Neural-network predictions for real and hypothetical materials (not calculations)

[an ML model of a learned potential] amorphous Sb53La47 oxide: mass density ρ_m = 5.29 g/cm³
[ML-r2SCAN] orthorhombic Ga8RbSb2As7 [Immm, orthorhombic], T = 300 K: monoisotopic lattice thermal conductivity = 3.4 W m-1 K-1
[ML-HSE06] C40H24N2Co2O10 [P-1]: predicted band gap = 2.91 eV
[ML-r2SCAN+rVV10 with HSE06 band edges] CaO(100)/Sb2Te3(0001) stack: valence band offset E_v(CaO) − E_v(Sb2Te3) = -0.81 eV
[ML-r2SCAN with HSE06 band edges] In2Zn(H2P2O7)2·2H2O [P-1], Nd on Zn's site, in the growth that favours it most (remark: further charges may be stable): defect formation enthalpy with the Fermi energy at midgap = 1.91 eV
[ML-r2SCAN] orthorhombic WNa3N3 [Fdd2, orthorhombic]: bulk modulus = 60 GPa
[ML-r2SCAN+rVV10 with HSE06 band edges] IrO2(110)/ML SnSe2 (remark: this method failed a lab check): n-type Schottky barrier height = 0.49 eV
[ML-r2SCAN] tetragonal SnTaSc [P4/nmm, tetragonal], (001)-oriented surface: electron work function = 3.13 eV